{"compound": "tetragonal Pd7GeCu2", "space_group": "I4/mmm", "method": "ML-DFT (r2SCAN)", "least unscreened plasma energy over polarisations [eV]": 3.69}
{"compound": "rhombohedral AlPd6La2", "space_group": "R-3m", "method": "ML-DFT (r2SCAN)", "resistivity times mean free path along worst axis [×10⁻¹⁶ Ω m²]": 26.3}
{"compound": "NiAl (110) on top of MoSi-ended Mo3Si (001) (A15 type)", "method": "ML-r2SCAN+rVV10", "remark": "this method failed a lab check", "contact angle [degrees]": 44}
{"compound": "rhombohedral Y4CaO5", "space_group": "R-3m", "method": "ML-DFT (r2SCAN)", "interband ε2 (2 eV)": 2.02}
{"compound": "monoclinic Bi2In4AsN", "space_group": "P2/m", "method": "ML-DFT (r2SCAN)", "longitudinal sound speed [km/s]": 3.32}
{"compound": "tetragonal CoAl3Si2S5", "space_group": "I-4", "method": "ML-DFT (r2SCAN)", "electron mass (in the ab plane) [m_e]": 1.94}
{"compound": "Ra2InO3Cl", "space_group": "P4/nmm", "method": "ML-DFT (r2SCAN)", "electron mass (in the ab plane) [m_e]": 0.287}
{"compound": "Ti2Ho2O7 pyrochlore", "method": "ML-DFT (r2SCAN)", "reflectance below the gap": 0.157}